Output of a DFT surrogate for known or invented materials (not calculations)

ML-r2SCAN gives Y3In4Ga6GeC3 (P-4m2) a bulk modulus K of 80 GPa. ML-r2SCAN+rVV10 predicts that Sc$_{2}$InGa$_{3}$P$_{2}$ (R$\bar{3}$m) has a bulk modulus K of 77 GPa. ML-r2SCAN+rVV10 predicts that CaTa$_{4}$O$_{11}$ (P6$_{3}$22) has a bulk modulus K of 192 GPa. ML-r2SCAN predicts that La5Co2Sb (Cm) has a bulk modulus K of 39 GPa. ML-r2SCAN predicts that Ce$_{3}$Rh$_{3}$Si$_{2}$ (Pnma) has a bulk modulus K of 96 GPa. ML-r2SCAN+rVV10 gives Cu2Be3Te4 (Pm) a bulk modulus K of 64 GPa. ML-r2SCAN+rVV10 gives NiSe$_{4}$ (R$\bar{3}$) a bulk modulus K of 49 GPa. ML-r2SCAN predicts that Rh$_{2}$VSn (I4/mmm) has a bulk modulus K of 199 GPa. ML-r2SCAN predicts that LaMnCo$_{2}$ (P31m) has a bulk modulus K of 77 GPa. ML-r2SCAN gives Y$_{3}$Ni$_{2}$RhSb$_{3}$ (P3m1) a bulk modulus K of 100 GPa. ML-r2SCAN gives Na$_{4}$BeSnO$_{5}$ (P$\bar{3}$1m) a bulk modulus K of 90 GPa. ML-r2SCAN predicts that La$_{2}$Ti$_{3}$Tc$_{6}$P$_{2}$W$_{3}$N$_{22}$ (P$\bar{1}$) has a bulk modulus K of 176 GPa.